These calculated values have been blurred a little, so none is exact

Formula, Symmetry, System, Method, Result
gallium nitride, -, Sn_Ga–S_N center, approximate DFT-HSE06, "binding energy Eb (p-type limit, EF = Ev, positive = bound) -1.07 eV"
ferroelectric orthorhombic hafnia, -, Sr_Hf–F_O center, approximate DFT-HSE06, "binding energy Eb (neutral pair from neutral constituents, positive = bound) 4.71 eV"
HZO, No. 7, "Si_Hf–N_O center, atomically ordered alloy", approximate DFT-HSE06, "binding energy Eb ((N_O-Si_Hf)[-1] formed from N_O[-1] + Si_Hf[0], positive = bound) 0.73 eV"
4H-silicon carbide, -, "diffusion of interstitial magnesium, q = +2", approximate DFT-r2SCAN, ΔEm for migration in the (0 0 1) plane 2.47 eV